Formula  Symmetry  System  Method  Remark  Result
amorphous Ca86Ni7Zr7 oxide  -  -  ML-r2SCAN with HSE06's shift  a learned potential made the glass; this method failed a lab check  predicted Tauc gap 4.23 eV
a-Al0.54Y0.46Ox  -  -  ML-r2SCAN+rVV10  a learned potential made the glass  modulus of elasticity in tension 122 GPa
Ga3In2Sn2  C2/m  -  ML-r²SCAN  -  predicted electronic band gap 0.00 eV
NdHo3S6  P21/m  (100) surface, from the bulk band edges  ML-r2SCAN+rVV10  4f levels left out  ionization energy 5.39 eV